Machine-learning estimates, not calculations

With ML-predicted HSE06, we obtain for an extra Ni atom between lattice sites and the Si_Hf substitutional defect side by side in polar orthorhombic HfO2 (space group Pca21) a binding energy with the Fermi level at the host's own trapped hole's level of 1.03 eV.
Calculations on the 1NN complex of C substituting for O with the Fe interstitial in α-Al2O3 with ML-HSE06 yield a stabilization energy of the pair in C_O(-1) + Fe_i(0) → C_O–Fe_i(-1) of 1.69 eV.